Cu15Bi5As10I3Br2O40 [#2] was studied in ML-r2SCAN+rVV10, where its shear-wave speed cs equals 2.08 km s⁻¹. AgBiSn2S6 [C2/c] was studied in ML-r²SCAN, where its shear-wave speed cs equals 1.73 km s⁻¹. CuIn2Ga8 [P4/mmm] was studied in ML-r²SCAN, where its shear-wave speed cs equals 1.23 km s⁻¹. Within ML-r²SCAN, La3MnSn [Pm-3m] is found to have a shear-wave speed cs of 2.04 km s⁻¹.